Surrogate-model predictions

estimated r2SCAN+rVV10 run on hexagonal YB2(10-10)/hexagonal SrAgP(0001) stack (remark: this method failed a lab check: work of separation) finished: interfacial work of separation = 2.35 J m-2
estimated r2SCAN+rVV10 run on hexagonal MgTe(11-20)/cubic AgCl(100) stack finished: interfacial work of separation = 0.58 J m-2
estimated r2SCAN+rVV10 run on orthorhombic AuSn4(110)/tetragonal Rb2HgO2(001) stack (remark: this method failed a lab check: work of separation) finished: interfacial work of separation = 0.27 J m-2
estimated r2SCAN+rVV10 run on hexagonal SrPd5(0001)/hexagonal Ta3AlC2(0001) stack finished: interfacial work of separation = 5.34 J m-2
estimated r2SCAN+rVV10 run on Ba(110) on Ti-ended Ti3SiC2(0001) (312 MAX structure) (remark: this method has passed no lab check, and failed one on pairs that react) finished: interfacial work of separation = 1.69 J m-2
estimated r2SCAN+rVV10 run on cubic MgAu(110)/tetragonal Zr2Ni(110) stack finished: interfacial work of separation = 2.64 J m-2
estimated r2SCAN+rVV10 run on orthorhombic Bi2S3(100)/cubic Mg2Ge(110) stack finished: interfacial work of separation = 0.8 J m-2
estimated r2SCAN+rVV10 run on fcc Th(100)/cubic Ca3BiN(110) stack (remark: this method failed a lab check: work of separation) finished: interfacial work of separation = 0.81 J m-2
estimated r2SCAN+rVV10 run on fcc Ni(100)/rhombohedral BaSnF6(10-10) stack (remark: this method failed a lab check: work of separation) finished: interfacial work of separation = 0.5 J m-2
estimated r2SCAN+rVV10 run on tetragonal PrOBr(001)/cubic CaSe(100) stack finished: interfacial work of separation = 0.53 J m-2
estimated r2SCAN+rVV10 run on tetragonal Zr3Te(101)/hexagonal Cr2AlC(10-10) stack finished: interfacial work of separation = 2.34 J m-2
estimated r2SCAN+rVV10 run on hexagonal La(0001)/cubic RbBr(110) stack (remark: this method failed a lab check: work of separation) finished: interfacial work of separation = 0.46 J m-2
estimated r2SCAN+rVV10 run on orthorhombic PtF4(100)/trigonal BaSb2O6(11-20) stack finished: interfacial work of separation = 1.45 J m-2
estimated r2SCAN+rVV10 run on cubic Ir(110)/hexagonal WC(11-20) stack finished: interfacial work of separation = 5.83 J m-2
estimated r2SCAN+rVV10 run on CrB-type NiB(010)/trigonal BaZnO2(01-12) stack (remark: this method failed a lab check: work of separation) finished: interfacial work of separation = 1.18 J m-2
estimated r2SCAN+rVV10 run on TiSi2(021) [Cmcm]/tetragonal WSi2(101) stack finished: interfacial work of separation = 2.76 J m-2
estimated r2SCAN+rVV10 run on Fm-3m TaN(100) on P4/mbm Nb3B2(110) finished: interfacial work of separation = 3.97 J m-2
estimated r2SCAN+rVV10 run on Pu2C3-type Y2C3(110)/orthorhombic YGe(010) stack finished: interfacial work of separation = 2.05 J m-2
estimated r2SCAN+rVV10 run on cubic K2PdCl6(111)/tetragonal Ba2CaWO6(101) stack finished: interfacial work of separation = 0.82 J m-2
estimated r2SCAN+rVV10 run on hexagonal Mo2GaC(10-10)/cubic Xe(110) stack (remark: this method failed a lab check: work of separation) finished: interfacial work of separation = 0.18 J m-2
estimated r2SCAN+rVV10 run on cubic HfRu(111)/rutile RuO2(101) stack finished: interfacial work of separation = 4.71 J m-2
estimated r2SCAN+rVV10 run on P21/c Pd7Se2(10-1) on Fd-3m Ca2Ta2O7(100) (remark: this method failed a lab check: work of separation) finished: interfacial work of separation = 1.05 J m-2
estimated r2SCAN+rVV10 run on F-43m BP(110) on R-3m Ba3V2O8(01-12) finished: interfacial work of separation = 0.93 J m-2
estimated r2SCAN+rVV10 run on Mg(0001) on a W2B(101) substrate (remark: this method has passed no lab check, and failed one on pairs that react) finished: interfacial work of separation = 2.81 J m-2